These calculated values have been blurred a little, so none is exact

| Formula | Symmetry | System | Theory | Remark | Result |
|---|---|---|---|---|---|
| alpha-Al2O3 | R-3c | C on Al's site next to interstitial H | approximate HSE06 | - | binding energy (positive if they attract) (C_Al(-1) + H_i(+1) → C_Al–H_i(0)) 3.82 eV |
| 2H-MoS2 | P63/mmc | P on S's site next to interstitial H | approximate HSE06 | - | binding energy (positive if they attract) (P_S(-1) + H_i(+1) → P_S–H_i(0)) 1.71 eV |
| silicon (Si) | - | diffusion of interstitial aluminum, charge state +1 | approximate r2SCAN | - | migration barrier (at least along [1 0 -1]) 1.72 eV |
| bixbyite In2O3 | Ia-3 | Mo on In's site next to interstitial F | approximate HSE06 | Mo_In–F_i(+2) is lower with its parts further apart; F_i can rearrange into a lower defect | binding energy (positive if they attract) (Mo_In(+3) + F_i(-1) → Mo_In–F_i(+2)) 1.12 eV |